Learned estimates of DFT results for known or invented materials (not simulated directly):

CuMgTiNbO6 (space group R-3) / ML-r²SCAN+U / electron effective mass m* 4.3 m₀
Y2CdGe3(130) slab (space group Cmmm) / ML-r2SCAN / electron work function 3.80 eV
AgZn3GaS5 (space group P1), H on S's site / an ML model of the study of a defect (r²SCAN, against HSE06's band edges) (remark: further charges may be stable) / defect formation enthalpy at mid-gap EF under the growth conditions most favourable to the defect 1.89 eV
film of ScSb(100) (Fm-3m) on SrTiO3(100) (Pm-3m) / ML-r²SCAN+rVV10 with HSE06 band edges (remark: this method failed a lab check) / electron Schottky barrier 0.15 eV